Surrogate-model predictions

When Fm-3m KI(100) on F-43m BN(100) is calculated with ML-estimated r2SCAN+rVV10, the work of separation is 0.3 J/m2. We ran ML-estimated r2SCAN+rVV10 on WB(001) deposited on Co₂Al₉(001) and found that its work of separation is 4.1 J/m2. We ran ML-estimated r2SCAN+rVV10 on Ta₃AlC₂(0001) deposited on SrMg₂Bi₂(0001) (remark: this method failed a lab check: work of separation) and found that its work of separation is 2 J/m2. We ran ML-estimated r2SCAN+rVV10 on PdHg(111) deposited on RuSb₂(110) (remark: this method failed a lab check: work of separation) and found that its work of separation is 1.9 J/m2. We ran ML-estimated r2SCAN+rVV10 on ZnTiO₃(101̄4) covered by Re(0001) (remark: this method failed a lab check: a work of adhesion's change between two substrates) and found that its work of separation is 1.7 J/m2. When Pm-3m YPd3(111) on R-3m Bi(0001) is calculated with ML-estimated r2SCAN+rVV10, the work of separation is 1.5 J/m2. We ran ML-estimated r2SCAN+rVV10 on Ti-ended Ti₅Si₃(101̄1) covered by Ni(111) (remark: this method has passed no lab check, and failed one on pairs that react) and found that its work of separation is 4.3 J/m2. When Cu₂SnTe₃(010) deposited on Y₃TaO₇(100) is calculated with ML-estimated r2SCAN+rVV10 (remark: this method failed a lab check: work of separation), the work of separation is 0.8 J/m2. We ran ML-estimated r2SCAN+rVV10 on VN(110) covered by Nb(110) (remark: this method has passed no lab check, and failed one on pairs that react) and found that its work of separation is 4.3 J/m2. We ran ML-estimated r2SCAN+rVV10 on Cmcm Hf3AlN(021) on Fm-3m YSe(100) and found that its work of separation is 1.7 J/m2. When IrF₃(0001) deposited on Fe₂O₃(0001) is calculated with ML-estimated r2SCAN+rVV10, the work of separation is 2.5 J/m2. We ran ML-estimated r2SCAN+rVV10 on MoN-ended MoN(112̄0) covered by Li(110) (remark: this method has passed no lab check, and failed one on pairs that react) and found that its work of separation is 2.4 J/m2. We ran ML-estimated r2SCAN+rVV10 on Sn-ended Zr₂SnC(0001) covered by Pd(111) (remark: this method has passed no lab check, and failed one on pairs that react) and found that its work of separation is 3.8 J/m2. When Co₂Si(001) deposited on CdF₂(111) is calculated with ML-estimated r2SCAN+rVV10 (remark: this method failed a lab check: work of separation), the work of separation is 0.8 J/m2. When SrSn₂As₂(0001) deposited on Mo₃Ge(100) is calculated with ML-estimated r2SCAN+rVV10, the work of separation is 2.2 J/m2. We ran ML-estimated r2SCAN+rVV10 on HgIn(101̄4) deposited on TiC(100) and found that its work of separation is 1.3 J/m2.